Surrogate-model predictions

* beta-Si3N4 (P63/m), substitutional B on the Si sublattice next to a Si vacancy: surrogate HSE06 binding energy (positive if they attract) (Fermi level at the conduction band's bottom) -1.72 eV
* In0.5Ga0.5As, with In and Ga in alternate (001) planes (the real alloy is mostly random), Sn on the In site beside Hf replacing an In atom: ML-estimated HSE06 equilibrium binding energy at mid-gap -0.27 eV
* zinc-blende GaSb (F-43m), first-neighbour pair formed by a single N interstitial and a single Si atom replacing Sb: surrogate HSE06 binding energy (positive if they attract) (Si_Sb(-1) + N_i(-1) → Si_Sb–N_i(-2)) 0.13 eV
* α-Al2O3, nearest-neighbor pair of sodium substituting for aluminum and magnesium in place of one aluminum atom: ML-estimated HSE06 binding energy of the neutral pair 0.91 eV
* cubic Sc2O3 (Ia-3), I_O-Li_Sc complex: estimated HSE06 defect-pair binding energy for I_O(+1) + Li_Sc(-2) → I_O–Li_Sc(-1) 1.89 eV
* bulk 2H-WSe2, Si substituting for W paired with F at a site normally held by Se at nearest-neighbour distance: ML-estimated HSE06 fixed-charge binding energy (q = 0) 1.1 eV
* zinc-blende AlAs (F-43m), Al_As-K_i complex: estimated HSE06 fixed-charge binding energy (q = +2) -0.01 eV
* silicon, interstitial Li next to interstitial Si: estimated HSE06 complex binding energy with E_F at the conduction band's bottom 1.42 eV
* HfZrO4 (Pc), one Ag atom in place of a host Hf atom paired with a single Na interstitial at nearest-neighbour distance, an ordered alloy: ML-HSE06 stabilization energy of the pair in Ag_Hf(-2) + Na_i(+1) → Ag_Hf–Na_i(-1) 0.96 eV
* 4H-SiC, Fe_i defect paired with one Si atom in place of a host C atom at nearest-neighbour distance: ML-estimated HSE06 association energy for Si_C(0) + Fe_i(0) → Si_C–Fe_i(0) 0.35 eV
* beta-Ga2O3 (C2/m), Mo on Ga's site next to P on O's site: ML-HSE06 binding energy (positive if they attract) (Mo_Ga(+1) + P_O(0) → Mo_Ga–P_O(+1)) 0.95 eV
* cuprite Cu2O, Nb_Cu-Y_Cu pair: ML-HSE06 binding energy (positive if they attract) (Nb_Cu(+1) + Y_Cu(0) → Nb_Cu–Y_Cu(+1)) 0.48 eV
* monoclinic HfO2 (P21/c), F_O-Mn_i complex: ML-predicted HSE06 binding energy (positive if they attract) (between neutral defects) 1.62 eV
* rutile GeO2, Sr occupying one Ge site in the first coordination shell of Cu occupying one Ge site: ML-HSE06 neutral-state association energy 1.66 eV
* C (Fd-3m), Zn atom occupying a C site paired with a C atom at an interstitial site: ML-predicted HSE06 energy released by the reaction Zn_C(-2) + C_i(0) → Zn_C–C_i(-2) 1.86 eV
* bulk 2H-MoS2, vacant S site and the Be-on-Mo substitution side by side: surrogate HSE06 binding energy (positive if they attract) (Be_Mo(-1) + v_S(0) → Be_Mo–v_S(-1)) 1.37 eV
* zinc-blende InP (F-43m), W occupying one In site and K substituting for In side by side: surrogate HSE06 pair binding energy at total charge 0 1.37 eV
* zircon (ZrSiO4), N_O-Sn_Zr pair: surrogate HSE06 neutral binding energy 0.27 eV
* wurtzite BeO, In substituting for Be as a nearest neighbour of a single Be vacancy: ML-HSE06 fixed-charge binding energy for In_Be(+1) + v_Be(-2) → In_Be–v_Be(-1) 1.84 eV
* BN (F-43m), H_i defect next to the As-on-N substitution: estimated HSE06 charge-neutral pair binding energy 0.15 eV
* cubic Y2O3 (Ia-3), nearest-neighbor pair of a Te_O substitution and Sc at an Y site: surrogate HSE06 fixed-charge binding energy (q = +4) 1.15 eV
* MgO (Fm-3m), one Te atom in place of a host O atom with Ge at a site normally held by Mg as its nearest neighbour: surrogate HSE06 binding energy (positive if they attract) (between neutral defects) 0.92 eV
* wurtzite AlN, interstitial H next to interstitial Li: ML-HSE06 charge-conserving binding energy for H_i(-1) + Li_i(+1) → H_i–Li_i(0) 0.98 eV
* monoclinic ZrO2, Cd_Zr-Cl_O pair: surrogate HSE06 binding energy of the -2 complex 1.11 eV
* InGaZnO4 (P2/m), vacancy left by a missing In atom and Si on the Zn sublattice side by side, an ordered alloy: surrogate HSE06 complex binding energy, Si_Zn(+2) + v_In(0) → Si_Zn–v_In(+2) 0.46 eV
* zinc-blende SiGe (F-43m), Mg on the Ge sublattice immediately neighbouring C substituting for Si, an ordered alloy: ML-HSE06 binding energy (positive if they attract) (Fermi level at mid-gap) 0.62 eV
* bixbyite In2O3 (Ia-3), Mo_In-Ti_In complex: ML-predicted HSE06 binding energy of the pair in charge state +3 -0.54 eV
* zinc-blende ZnS, substitutional C on the S site in the first coordination shell of Na substituting for Zn: ML-predicted HSE06 charge-conserving binding energy for C_S(-2) + Na_Zn(-1) → C_S–Na_Zn(-3) -1.11 eV
* wurtzite GaN, carbon in place of one gallium atom paired with an extra, interstitial chromium atom: ML-estimated HSE06 energy gain upon C_Ga(+1) + Cr_i(+2) → C_Ga–Cr_i(+3) 0.87 eV
* wurtzite ZnO (P63mc), N_O-Se_O pair: ML-HSE06 binding energy of the complex formed via N_O(-1) + Se_O(0) → N_O–Se_O(-1) -0.01 eV
* cubic BAs (F-43m), N replacing an As atom paired with Ta on the B site: ML-predicted HSE06 charge-neutral pair binding energy 1.54 eV
* ZnTe (F-43m), Cd_Zn substitution paired with Ta on the Zn site: estimated HSE06 complex binding energy, Cd_Zn(0) + Ta_Zn(0) → Cd_Zn–Ta_Zn(0) 0.1 eV